According to ML-r2SCAN+rVV10, Rb2AcCoS4 (P2/m, no. 10) has an energy separation between the two highest valence bands of 0.191 eV.

At the ML-DFT-r2SCAN level, Pr2NBr3 (Ibam) shows an energy separation between the two highest valence bands of 0.007 eV.

At the ML-DFT-r2SCAN level, SbO(AsO4) (P-1, no. 2) shows an energy separation between the two highest valence bands of 0.052 eV.

According to ML-DFT-r2SCAN, ScAlGa4N6 (Cm, no. 8) has an energy separation between the two highest valence bands of 0.016 eV.

According to ML-DFT-r2SCAN, Gd3AuO6 (P-1, no. 2) has an energy separation between the two highest valence bands of 0.153 eV.

According to ML-r2SCAN+rVV10, Rb3TlCl4 (I4/mmm, no. 139) has an energy separation between the two highest valence bands of 1.551 eV.

According to ML-r2SCAN+rVV10, Tl4Sn5S12 (P-1, no. 2) has an energy separation between the two highest valence bands of 0.015 eV.

According to ML-r2SCAN+U, Sc5Ta2Cu15O20 (Pbcm, no. 57) has an energy separation between the two highest valence bands of 0.000 eV.

According to ML-r2SCAN+rVV10, Rb4PbP2Se8 (Ibam, no. 72) has an energy separation between the two highest valence bands of 0.003 eV.

At the ML-DFT-r2SCAN level, Ca2BiAsO6 (Cmc21, no. 36) shows an energy separation between the two highest valence bands of 0.276 eV.

According to ML-r2SCAN+rVV10, Fe4Sb4TeSe3 (R3, no. 146) has an energy separation between the two highest valence bands of 0.101 eV.

At the ML-r2SCAN+rVV10 level, C32H26O2 (P-1, no. 2) shows an energy separation between the two highest valence bands of 0.312 eV.